ML-r2SCAN+rVV10 predicts that a Ru (11-20) contact to ML α-In2Se3 (octahedral In down) has a rigid work of separation of 4.66 J/m2.
ML-r2SCAN+rVV10 gives a Td-WTe2 contact to ML BiOBr a rigid work of separation of 0.21 J/m2.
ML-r2SCAN+rVV10 predicts that an AuAl2 (111) contact to ML PdS2 has a rigid work of separation of 1.42 J/m2.
ML-r2SCAN+rVV10 gives monolayer MoSSe (Se side down) on TiC(100) a rigid work of separation of 0.45 J/m2.
ML-r2SCAN+rVV10 gives a Pd (110) contact to ML MoSi2N4 a rigid work of separation of 0.75 J/m2.
ML-r2SCAN+rVV10 gives an Ir (111) contact to ML GaTe a rigid work of separation of 1.23 J/m2.
ML-r2SCAN+rVV10 gives a TiSe2 contact to ML MoTe2 a rigid work of separation of 0.30 J/m2.
ML-r2SCAN+rVV10 predicts that monolayer SnO on MoSi2(110) has a rigid work of separation of 1.30 J/m2.
ML-r2SCAN+rVV10 gives a Cd (10-10) contact to ML MoSe2 a rigid work of separation of 0.43 J/m2.
ML-r2SCAN+rVV10 gives an As (0001) contact to ML Sb2Te3 a rigid work of separation of 0.29 J/m2.
ML-r2SCAN+rVV10 predicts that monolayer MoSi2N4 on Ta2Se has a rigid work of separation of 0.34 J/m2.
ML-r2SCAN+rVV10 gives a TaN (100) contact to ML WSSe (Se side down) a rigid work of separation of 1.01 J/m2.
ML-r2SCAN+rVV10 predicts that a V (110) contact to ML α-In2Se3 (octahedral In down) has a rigid work of separation of 6.05 J/m2.
ML-r2SCAN+rVV10 predicts that monolayer MoTe2 on Ta2Se has a rigid work of separation of 0.34 J/m2.
ML-r2SCAN+rVV10 gives monolayer TiS3 on As(0001) a rigid work of separation of 0.32 J/m2.
ML-r2SCAN+rVV10 gives monolayer SnS2 on Td-MoTe2 a rigid work of separation of 0.24 J/m2.